Estimates, from a fitted model

# ML-estimated thermal conductivity [W/(m K)]; ML-estimated formation enthalpy [eV/atom]; ML-estimated volume per atom [Å³]
MnSnAs2 = 8.4 -0.19 22.5
TiMnS3 = 1.76 -1.28 18.42
Nd₃Sc₅O₁₂ = 3.85 -3.90 12.81
RbScSCl₂ = 1.88 -2.28 26.5
Zr₁₅TbSb₁₀Cu = 6.1 -0.87 22.0
tetragonal HfPbO₄ (I4₁/a) = 3.83 -2.37 12.15
Na3Zn4GeAs3P2 = 1.67 -0.42 20.8
Sr₂TiGe₂O₈ = 1.83 -2.77 14.37
Y₀.₉₉Nd₀.₀₁VO₄ = 9.4 -3.20 13.34
CsCu₅Te₃ = 0.500 -0.34 23.3
CsTb₂Cd₄P₅ = 1.86 -0.77 24.5
CaSiNi₂C₂N₆ = 5.1 -0.46 12.30
Mo₀.₉₇Nb₀.₀₃S₂ = 66 -0.99 17.67
KYMo₂O₈ = 3.06 -2.54 14.64
Al₀.₇In₀.₃As = 8.7 -0.50 24.0
TbSi6Pt6 = 12.5 -0.79 15.45
Zr₀.₉₅Ti₀.₀₅CoSb = 13.7 -0.78 18.53
Ag₃NbS₃.₅₆Se₀.₄₄ = 0.64 -0.52 24.8
RbCrSe₂ = 1.82 -1.01 24.2
SmAgSe₂ = 0.85 -1.38 25.0
Sm₃Al₅O₁₂ = 8.3 -3.65 11.13
Mg₂SiSnAs₄ = 4.47 -0.39 25.1
Ag₃NbS₃.₈₄Se₀.₁₆ = 0.82 -0.52 24.9
CsPdCl₂.₅I₀.₅ = 0.74 -1.28 30.9